Estimated by a model fitted to DFT

| compound | system | functional | result |
|---|---|---|---|
| monoclinic HfO2 | 1NN complex of one Cu atom in place of a host Hf atom with an interstitial H atom | surrogate HSE06 | binding energy of the 0 complex 1.04 eV |
| silicon | vacancy of Si next to interstitial N | surrogate HSE06 | binding energy for v_Si(0) + N_i(+1) → v_Si–N_i(+1) 2.62 eV |